# Surrogate-model predictions (not first-principles results)

Q: What does ML-r²SCAN+rVV10 give for a Cu(100) contact to ML PbI₂?
A: The work of separation without relaxation is 0.48 J m-2.

Task: estimate the ML-HSE06 result for gadolinium iron bismuth oxide (Gd₃Fe₅Bi₄O₁₉) (Pm).
Answer: estimated bandgap 0.24 eV